## CdNiSiO4 in Imma
ML-r²SCAN+U results
largest phonon band gap: 115 cm-1

## Al2ZrO5 in Cmcm
ML-r²SCAN+U results
largest phonon band gap: 1 cm-1